Surrogate-model predictions (not simulated directly).

ML-DFT-HSE06 gives a (1 0 1) slab of triclinic C24H18N4 (P-1, No. 2) (from the bulk band edges) an ionization potential of 5.85 eV. ML-DFT-HSE06 predicts that the (201) surface of Sr4BiNTe (P-1) (from the bulk band edges) has an ionization potential of 3.19 eV. ML-DFT-HSE06 gives a (0 0 1) slab of monoclinic VLaO4 (P2_1/c, No. 14) (from the bulk band edges) an ionization potential of 8.63 eV. ML-DFT-r2SCAN gives the (110) surface of MgBe3Hg7Te9S2 (Cmc21) (from the bulk band edges) an ionization potential of 5.29 eV. ML-DFT-r2SCAN gives a (2 1 -1) slab of triclinic Zn3(HPO4)(TeO3)2·H2O (P-1, No. 2) (from the bulk band edges) an ionization potential of 7.13 eV. ML-DFT-HSE06 gives a (01-13) slab of trigonal Nb2LaFr3O8 (P-3m1, No. 164) (from the bulk band edges) an ionization potential of 6.41 eV. ML-DFT-r2SCAN gives a (1 0 0) slab of tetragonal VScO4 (I-4, No. 82) (from the bulk band edges) an ionization potential of 8.54 eV. ML-DFT-HSE06 predicts that the (01-11) surface of Ba2CaBi2 (P-3m1) (from the bulk band edges) has an ionization potential of 3.04 eV. ML-DFT-HSE06 predicts that a (1 1 0) slab of orthorhombic Na3N5O6 (Cmc2_1, No. 36) (from the bulk band edges) has an ionization potential of 6.89 eV. ML-DFT-HSE06 predicts that a (0 1 0) slab of monoclinic ordered ZnHf0.5Ti0.5N2 (Pc, No. 7) (from the bulk band edges) has an ionization potential of 5.28 eV. ML-DFT-HSE06 gives a (0 0 1) slab of orthorhombic TiSrSi2O7 (Cmcm, No. 63) (from the bulk band edges) an ionization potential of 7.76 eV. ML-DFT-r2SCAN gives a (0 0 1) slab of triclinic MoAg2InF10 (P-1, No. 2) (from the bulk band edges) an ionization potential of 6.76 eV. ML-DFT-HSE06 gives the (110) surface of SrMn3(PO4)3 (Imma) (from the bulk band edges) an ionization potential of 6.44 eV. ML-DFT-r2SCAN gives the (001) surface of CsSO3F (P21/c) (from the bulk band edges) an ionization potential of 7.27 eV. ML-DFT-HSE06 predicts that the (10-11) surface of BaCd2As2 (P-3m1) (from the bulk band edges) has an ionization potential of 3.85 eV. ML-DFT-r2SCAN predicts that a (0001) slab of hexagonal Na3P (P6_3/mmc, No. 194) (from the bulk band edges) has an ionization potential of 2.70 eV. ML-DFT-r2SCAN gives a (1 0 0) slab of orthorhombic PtTiO4 (Cmmm, No. 65) (from the bulk band edges) an ionization potential of 6.73 eV. ML-DFT-r2SCAN gives a (0 1 0) slab of monoclinic CoBSeS (Cc, No. 9) (from the bulk band edges) an ionization potential of 5.23 eV. ML-DFT-HSE06 gives a (1 1 0) slab of cubic SnCd6O8 (Fm-3m, No. 225) (from the bulk band edges) an ionization potential of 6.22 eV. ML-DFT-HSE06 predicts that a (0 0 1) slab of orthorhombic PdK2S2 (Immm, No. 71) (from the bulk band edges) has an ionization potential of 2.84 eV. ML-DFT-HSE06 predicts that the (111) surface of Bi2MoO6 (C2) (from the bulk band edges) has an ionization potential of 7.33 eV. ML-DFT-HSE06 gives a (0 1 0) slab of monoclinic RuP2 (P2_1/c, No. 14) (from the bulk band edges) an ionization potential of 6.08 eV. ML-r2SCAN+U gives the (011) surface of SrLaMoTcO6 (P21) (from the bulk band edges) an ionization potential of 3.32 eV. ML-r2SCAN+rVV10 predicts that a (1 1 -1) slab of monoclinic Sb2CSe2 (C2/m, No. 12) (from the bulk band edges) has an ionization potential of 4.67 eV.